Surrogate-model predictions

Within ML-predicted HSE06, Mn substituting for Ga and La substituting for Ga side by side in wurtzite GaN is found to have a fixed-charge binding energy for La_Ga(0) + Mn_Ga(+2) → La_Ga–Mn_Ga(+2) of 0.36 eV. Be at a site normally held by C adjacent to substitutional B on the C site in 4H-SiC was studied in ML-predicted HSE06 (remark: shallow levels aren't counted), where its CBM-referenced depth of ε(+1/0) equals 2.69 eV. Se at a site normally held by O immediately neighbouring a vacant Hf site in polar orthorhombic HfO2 in Pca21 was studied in ML-predicted HSE06 (remark: shallow levels aren't counted), where its E_C − ε(+2/0) equals 4 eV. The nearest-neighbour pair of Ca on the Ga sublattice and the V_O defect in β-Ga2O3 was studied in surrogate HSE06 (remark: shallow levels aren't counted), where its ε(+1/-1) referenced to the valence band edge equals 3.27 eV. Within surrogate HSE06, the H interstitial adjacent to one Mg atom in place of a host Si atom in Si-I (remark: shallow levels aren't counted) is found to have a transition level above valence band (+1/0) of 0.18 eV. Within surrogate HSE06, interstitial O beside La in place of one Zr atom in monoclinic ZrO2 is found to have a binding energy for La_Zr(0) + O_i(+2) → La_Zr–O_i(+2) of 0.95 eV. A complex of a Lu atom occupying a Si site and N substituting for O in α-quartz SiO2 was studied in ML-estimated HSE06 (remark: shallow levels aren't counted), where its energy of the +1/0 transition below the conduction band bottom equals 5.87 eV. Ge on In's site next to interstitial Cr in crystalline InGaZnO4, with Ga and Zn ordered in rows was studied in ML-predicted HSE06 (remark: shallow levels aren't counted), where its transition level above valence band (+3/+2) equals 1.66 eV. Sn on Zn's site next to interstitial Li in wurtzite ZnO was studied in surrogate HSE06, where its binding energy (positive if they attract) (Sn_Zn(+1) + Li_i(+1) + e⁻ → Sn_Zn–Li_i(+1)) equals 0.06 eV. Within ML-estimated HSE06, the first-neighbour pair formed by an interstitial H atom and a single Ta atom replacing In in ZB InP is found to have a pair binding energy (Ta_In(0) + H_i(+1) → Ta_In–H_i(+1)) of 0.85 eV. Within ML-HSE06, a Si_Al substitution beside P at an Al site in wurtzite AlN (remark: shallow levels aren't counted) is found to have a thermodynamic charge transition level (+3/+1) from the valence band of 3.18 eV. Within ML-predicted HSE06, a nearest-neighbor pair of a carbon interstitial and chlorine in place of one oxygen atom in θ-Al2O3 is found to have a binding energy (positive if they attract) (Cl_O(+1) + C_i(+3) → Cl_O–C_i(+4)) of -1.34 eV.